Ga₂Sb₄Sc₈Sr₃ [Cmcm] by ML-r²SCAN+rVV10 → formation energy -0.84 eV/atom
Ca₈In₃ [P-1] by ML-DFT-r2SCAN → formation energy -0.42 eV/atom